formula & space group & theory & result \\
\hline
amorphous Ge33As56Te11 & - & an ML model of a learned potential & volumetric mass density 4.94 g cm⁻³ \\
Ba$_2$SrNd$_4$O$_{12}$ & Im$\bar{3}$ & ML-PBEsol & modulus of elasticity in shear 44.8 GPa \\
Sn10P5Pd9Au6 & P4/mmm & ML-r2SCAN & bulk modulus B 107 GPa \\
FrCdP & P4/nmm & ML-HSE06 & estimated bandgap energy 0.92 eV \\